# Properties predicted by machine learning for real and hypothetical materials (not simulated directly)

La₂Hf₂O₇ (lanthanum hafnate) in Fd3̄m was studied in ML-r2SCAN+U, where its net magnetization equals 0.000 Bohr magnetons per atom.